Compound; Symmetry; Method; Effective mass (holes) [m_0]
monoclinic TaPO4·2H2O; P2_1/c; ML-r2SCAN+U; 5.6